* Ba2Pt6GeSi (C2/m): ML-r2SCAN meta-GGA modulus of rigidity 34 GPa
* Lu2V3N7(101) surface (P-421m): ML-r2SCAN meta-GGA ionization energy 5.1 eV
* Ti8Li5 (P-4m2): ML-DFT (PBEsol) modulus of rigidity 25 GPa
* Li4SiO4 (P21/c): ML-r2SCAN meta-GGA modulus of rigidity 54 GPa
* V2RePd (P4/mmm): ML-r2SCAN meta-GGA modulus of rigidity 93 GPa
* ordered CaBr0.5Cl1.5 (C2/m): ML-HSE06 hybrid DFT estimated band gap 6.3 eV
* TlYNbO2 (P-1): ML-r2SCAN meta-GGA formation energy per atom -2.3 eV atom⁻¹
* BTeBr (Pca21): ML-HSE06+D3 estimated band gap 2.8 eV
* MgCuPtO4 (Imma): ML-r2SCAN meta-GGA static k value 9
* Sc3Au2Bi2(061) surface (Cmmm): ML-r2SCAN meta-GGA WF 4.0 eV
* In9Sn2Bi (P4/mmm): ML-DFT (PBEsol) modulus of rigidity 6 GPa
* Ga4AsP3 (Amm2): ML-r2SCAN+rVV10, quasi-harmonic to first order αV/3 at room temperature (r2SCAN) 5 ×10⁻⁶ K⁻¹
* Sr9Ti2Ga6O14 (P1): ML-r2SCAN, quasi-harmonic to first order αV/3 at room temperature (r2SCAN) 11 ×10⁻⁶ K⁻¹
* Fe3Zr on top of amorphous ZrO2, with 4.5 interfacial O atoms per nm²: ML-r2SCAN meta-GGA (remark: a learned potential made the glass) unrelaxed interfacial separation energy per unit area 3.7 J/m²
* Li3Zn3Pt2(11-26) surface (R3): ML-r2SCAN meta-GGA WF 3.5 eV
* CeLi4Sb12 (Im-3): ML-r2SCAN meta-GGA formation energy per atom -0.3 eV atom⁻¹
* a-SiO2-MgO-Y2O3 (molar ratio 63.3:25.6:11.1): ML-HSE06 hybrid DFT (remark: a learned potential made the glass) estimated Eg including tail states 5.7 eV
* CaIn2SbSi (P4/nmm): ML-r2SCAN meta-GGA plasma frequency 4.4 eV
* In5Ga4Fe (Cm): ML-r2SCAN meta-GGA modulus of rigidity 15 GPa
* Sn(101) contact to 1L-PtS2: ML-r2SCAN+rVV10 with HSE06 band edges (remark: this method failed a lab check) Schottky barrier to the conduction band 0.8 eV
* Eu2V2O7 (C2/m): ML-HSE06 hybrid DFT estimated band gap 0.4 eV
* Sr2SiS4 (Ama2): ML-DD-RSH-CAM with spin-orbit coupling estimated band gap 5.1 eV
* NaHf4Ta5C8Sb2 (R-3m): ML-r2SCAN meta-GGA modulus of rigidity 87 GPa
* Fm-3m MgS(100) on P-3m1 CaMg2As2(10-11), fit 2: ML-r2SCAN+rVV10 (remark: this method failed a lab check) work of separation W_sep 0.6 J/m²
* Ba2Au4CuAs3 (P-4m2): ML-r2SCAN meta-GGA estimated band gap 0.0 eV
* amorphous As11Mg11Te58S20: ML-HSE06 hybrid DFT (remark: a learned potential made the glass) estimated bandgap energy with band tails omitted 1.5 eV
* amorphous S53In13Se34: ML-r2SCAN+rVV10 (remark: a learned potential made the glass) elastic modulus 17 GPa
* Nd2Co3Ir5 (P-4m2), (112) surface: ML-RPBE H adsorption energy (RPBE) -0.7 eV
* Ca4IrO6 (R-3c), neutral oxygen vacancy (VO), O-rich regime: ML-r2SCAN meta-GGA formation energy E_f 4.0 eV
* Ir (R-3m), single chromium impurity atom: ML-r2SCAN+rVV10 solution energy E_sol (elemental solute reference) -0.7 eV
* Pmc21 AlInN2(100) [wurtzite (11-20)] on I-4 ZnGa2S4(100): ML-r2SCAN+rVV10 with HSE06 band edges valence band lineup (film measured from the substrate) 1.4 eV
* amorphous Ge21P7Te50Se22: ML-r2SCAN meta-GGA (remark: a learned potential made the glass) static dielectric constant ε0 19